# Predictions of a model fitted to DFT for real and hypothetical materials (not simulated directly)

When Ba₆NbWSe₁₀ [P-3c1, trigonal] is calculated with ML-HSE06 hybrid DFT, the predicted bandgap is 0.92 eV. We ran ML-HSE06 hybrid DFT on Ge₂PuF₈ [P-1, triclinic] and found that its predicted bandgap is 2.53 eV. We ran ML-HSE06 hybrid DFT on CrVS₂ [Pnma, orthorhombic] and found that its predicted bandgap is 0.43 eV. When LiIrF5 [C2/c] is calculated with ML-HSE06 hybrid DFT, the predicted bandgap is 2.43 eV. We ran ML-HSE06 hybrid DFT on Fe₈PdGa₇Zr₈O₄₈ [C2, monoclinic] and found that its predicted bandgap is 1.18 eV. We ran ML-HSE06 hybrid DFT on C₁₄H₈Cl₂ [P-1, triclinic] and found that its predicted bandgap is 3.07 eV. When Cs₃Sr₂SnBr₉ [P-3m1, trigonal] is calculated with ML-HSE06 hybrid DFT, the predicted bandgap is 4.05 eV. When Cd₂InAsTe₂ [Pmn2₁, orthorhombic] is calculated with ML-HSE06 hybrid DFT, the predicted bandgap is 0.97 eV. We ran ML-GW (G₀W₀@r2SCAN) on As₂O₅ [P-62m, hexagonal] and found that its predicted bandgap is 4.33 eV. When Cs₃Rb₃CaCl₈ [R-3m, rhombohedral] is calculated with ML-HSE06 hybrid DFT, the predicted bandgap is 6.18 eV. When Na₂VAg₂Br₇ [P2₁/m, monoclinic] is calculated with ML-HSE06 hybrid DFT, the predicted bandgap is 2.16 eV. We ran ML-HSEsol on CdZn₁₅Hg₁₆S₃₂ [I-4m2, tetragonal] and found that its predicted bandgap is 1.57 eV. When Zr₃Sc₄UTe₁₆ [R-3, rhombohedral] is calculated with ML-HSE06 hybrid DFT, the predicted bandgap is 0.39 eV. We ran ML-HSE06 hybrid DFT on Sc₇In₁₄Ge₃N₂₅ [Cm, monoclinic] and found that its predicted bandgap is 1.75 eV. We ran ML-HSE06 hybrid DFT on Hf₁₄Ga₃Se₃S₂₄ [C2/m, monoclinic] and found that its predicted bandgap is 0.00 eV. When Na₂Ta₃Sb₃ [P6₃/mcm, hexagonal] is calculated with ML-HSE06 hybrid DFT, the predicted bandgap is 0.00 eV. We ran ML-HSE06 with spin-orbit coupling on AgCd₂GaSe₄ [P-42m, tetragonal] and found that its predicted bandgap is 1.15 eV. We ran ML-HSE06 hybrid DFT on Zn2TiO4 [P2/m] and found that its predicted bandgap is 3.45 eV. We ran ML-HSE06 hybrid DFT on TlMo₇Se₁₆ [Cm, monoclinic] and found that its predicted bandgap is 0.13 eV. We ran ML-HSE06+D3 on VNF₈ [C2/m, monoclinic] and found that its predicted bandgap is 4.74 eV. When Bi₂Sn₅Se₈ [P-3m1, trigonal] is calculated with ML-HSE06 hybrid DFT, the predicted bandgap is 0.10 eV. We ran ML-HSE06 hybrid DFT on Ba6Ga2O9 [P21/c] and found that its predicted bandgap is 4.68 eV. We ran ML-HSE06 hybrid DFT on Gd7ScNb8O32 [C2] and found that its predicted bandgap is 5.31 eV. When SrNdAgTe2Se [Cmcm] is calculated with ML-HSE06 hybrid DFT (remark: 4f levels left out), the predicted bandgap is 1.49 eV.